Estimates for ideal, clean interfaces

ML-r2SCAN+rVV10 run on cubic Rb2O(111) on top of orthorhombic RbO(011) finished: work of separation = 0.21 J/m²